{"formula": "Cs3Pb2I2Cl5", "sg": "I4/mmm", "xc": "ML-r2SCAN+rVV10", "hole mass [m_e]": 0.37}
{"formula": "Tl8Ag8Se7S", "sg": "P4332", "xc": "ML-r2SCAN+rVV10", "hole mass [m_e]": 0.93}
{"formula": "TiPoO4", "sg": "C2/c", "xc": "ML-r2SCAN", "hole mass [m_e]": 1.25}
{"formula": "C5H5CoN7O2", "sg": "P2_1/c", "xc": "ML-r2SCAN+rVV10", "hole mass [m_e]": 10.7}
{"formula": "C6H4At2N2Ni", "sg": "Pnma", "xc": "ML-r2SCAN+rVV10", "hole mass [m_e]": 1.54}
{"formula": "SnBr4·2H2O", "sg": "Pbcn", "xc": "ML-r2SCAN+rVV10", "hole mass [m_e]": 3.16}
{"formula": "K2VO2(PO4)", "sg": "P21/c", "xc": "ML-r2SCAN", "hole mass [m_e]": 29.9}
{"formula": "Cs3Rb3Br2O2", "sg": "Pc", "xc": "ML-r2SCAN", "hole mass [m_e]": 5.2}
{"formula": "Bi3PrO6", "sg": "Cmc2_1", "xc": "ML-r2SCAN", "hole mass [m_e]": 2.73}
{"formula": "Sr5SiBi2Te3O7", "sg": "P4/mmm", "xc": "ML-r2SCAN+rVV10", "hole mass [m_e]": 0.35}
{"formula": "KCeY4Te8", "sg": "C2/m", "xc": "ML-r2SCAN+rVV10", "hole mass [m_e]": 10.5}
{"formula": "Mg2AlSbS6", "sg": "R3", "xc": "ML-r2SCAN", "hole mass [m_e]": 1.57}